Estimates, from a fitted model

For each compound: ML-estimated formation energy [eV atom⁻¹]; ML-estimated Debye temperature [kelvins]
Li4IrO4 | -1.7 432
Mg2Pd (P6222) | -0.51 301
ZnFe4O2F8 | -2.3 415
LaAl0.22Co4.78 | -0.11 300
Al3Rh | -0.67 478
SiCu3 | -0.09 394
PbCu | 0.04 176
BiSeCl | -0.67 149